Machine-learning estimates, not calculations

HfO2 (Pca21), Re on Hf's site next to Y on Hf's site by estimated HSE06 → binding energy of the complex formed via Re_Hf(-1) + Y_Hf(-1) → Re_Hf–Y_Hf(-2) -0.05 eV
4H-SiC, Al on Si's site next to N on Si's site by ML-HSE06 → binding energy when E_F lies at the conduction band's bottom -0.11 eV